Machine-learning estimates, not calculations

ML-HSE06 gives a nearest-neighbor pair of interstitial H and interstitial Fe in BN (F-43m) a reaction energy gain for Fe_i(+2) + H_i(+1) → Fe_i–H_i(+3) of -0.84 eV.

surrogate HSE06 predicts that the Fe interstitial next to Si substituting for Ce in ceria (CeO2) has an energy released by the reaction Si_Ce(0) + Fe_i(0) → Si_Ce–Fe_i(0) of 1 eV.

surrogate HSE06 gives Nb on the W sublattice immediately neighbouring Si at a site normally held by Se in 2H-WSe2 a binding energy, neutral complex from neutral partners of 0.18 eV.

ML-predicted HSE06 predicts that Fe on Hf's site next to Na on Hf's site in monoclinic HfO2 (P21/c) has a binding energy with the Fermi level at the host's own trapped hole's level of -0.05 eV.

ML-predicted HSE06 predicts that Re on Al's site next to Zn on Al's site in wurtzite AlN has an energy gain upon Re_Al(0) + Zn_Al(-1) → Re_Al–Zn_Al(-1) of 0.16 eV.

ML-estimated HSE06 gives calcium in place of one silicon atom next to tin in place of one silicon atom in diamond cubic Si (Fd-3m) a binding energy (positive if they attract) (between neutral defects) of 0.42 eV.

surrogate HSE06 gives substitutional molybdenum on the zirconium sublattice beside gallium on the zirconium site in monoclinic ZrO2 an energy lowering upon pairing, Ga_Zr(+1) + Mo_Zr(+2) → Ga_Zr–Mo_Zr(+3) of 0.02 eV.

ML-HSE06 predicts that Ga in place of one Al atom next to substitutional N on the O sublattice in α-Al2O3 has an energy gain upon Ga_Al(0) + N_O(+4) → Ga_Al–N_O(+4) of 0.16 eV.

ML-predicted HSE06 predicts that the Be_Mg-V_O pair in rock-salt MgO has an equilibrium binding energy at the valence band's top of 0.57 eV.

estimated HSE06 predicts that a complex of a Ge atom occupying a Ga site and interstitial Cl in wurtzite GaN (P63mc) has a binding energy (positive if they attract) (between neutral defects) of 1.22 eV.

ML-predicted HSE06 predicts that a single Li atom replacing Zn and a single O atom replacing Se on neighbouring sites in zinc-blende ZnSe (F-43m) has an energy released by the reaction Li_Zn(-1) + O_Se(0) → Li_Zn–O_Se(-1) of 0.49 eV.

surrogate HSE06 gives one In atom in place of a host Hf atom with Ti occupying one Hf site as its nearest neighbour in HfZrO4 (Pc) (an ordered alloy) a pair binding energy (In_Hf(-1) + Ti_Hf(-2) → In_Hf–Ti_Hf(-3)) of -0.24 eV.

ML-estimated HSE06 gives the first-neighbour pair formed by W on the Mo sublattice and a single Na atom replacing Mo in 2H-MoS2 a binding energy (positive if they attract) (between neutral defects) of 0.09 eV.

ML-estimated HSE06 predicts that a single As atom replacing In and the Na_In substitutional defect side by side in bixbyite In2O3 has a binding energy of the +1 complex of 1.46 eV.

surrogate HSE06 predicts that a single Mg atom replacing Ti directly beside one Zr atom in place of a host Ti atom in rutile TiO2 has a neutral binding energy of 0.05 eV.

ML-HSE06 predicts that F on O's site next to P on O's site in beta-Ga2O3 has a complex binding energy with E_F at the conduction band's bottom of 0.72 eV.